At the ML-r²SCAN level, Sc2SeAs (space group No. 160) shows a lateral contraction ratio ν of 0.24. At the ML-r2SCAN+rVV10 level, C8H9NOS (space group No. 2) shows a lateral contraction ratio ν of 0.30. According to ML-r²SCAN, indium metaphosphate (InP3O9) (space group No. 9) has a lateral contraction ratio ν of 0.20. At the ML-r²SCAN level, Mg4Zn7Pd4Au (space group I422) shows a lateral contraction ratio ν of 0.34. According to ML-r²SCAN, Mo2PtP (space group Amm2) has a lateral contraction ratio ν of 0.33. According to ML-r²SCAN, Ag2ZnC2O6 (space group No. 148) has a lateral contraction ratio ν of 0.40. At the ML-r²SCAN level, In4ZnBa3 (space group No. 59) shows a lateral contraction ratio ν of 0.26. According to ML-r²SCAN, ZrIr3 (space group No. 221) has a lateral contraction ratio ν of 0.26. At the ML-r2SCAN+rVV10 level, PdLaGe (space group No. 194) shows a lateral contraction ratio ν of 0.37. At the ML-r²SCAN level, AlMnEr (space group No. 74) shows a lateral contraction ratio ν of 0.19. According to ML-r²SCAN, MoCa3O6 (space group No. 14) has a lateral contraction ratio ν of 0.28. At the ML-r²SCAN level, GaCoLaC (space group No. 129) shows a lateral contraction ratio ν of 0.31. At the ML-r²SCAN level, Fe2CoS4 (space group No. 74) shows a lateral contraction ratio ν of 0.27. According to ML-r²SCAN, Rh2BaO6 (space group No. 2) has a lateral contraction ratio ν of 0.31. According to ML-r²SCAN, Co4MnY4 (space group No. 225) has a lateral contraction ratio ν of 0.30. According to ML-r²SCAN, RhIrSr3O6 (space group No. 15) has a lateral contraction ratio ν of 0.30. At the ML-r²SCAN level, RhCuTa2 (space group No. 99) shows a lateral contraction ratio ν of 0.36. At the ML-r²SCAN level, Pt3Pd2Si2 (space group No. 40) shows a lateral contraction ratio ν of 0.40. According to ML-r²SCAN, Rh5Ru10CoNb2Ti12 (space group No. 175) has a lateral contraction ratio ν of 0.30. According to ML-r²SCAN, AlW3 (space group No. 225) has a lateral contraction ratio ν of 0.33. At the ML-r²SCAN level, K2GeCl6O18 (space group No. 148) shows a lateral contraction ratio ν of 0.21. According to ML-r2SCAN+U, CaBa6MnO8 (space group P4/mmm) has a lateral contraction ratio ν of 0.29. At the ML-r²SCAN level, Pd5Zr4Nb (space group No. 123) shows a lateral contraction ratio ν of 0.39. According to ML-r²SCAN, ScCu5Sb (space group P4/mmm) has a lateral contraction ratio ν of 0.35.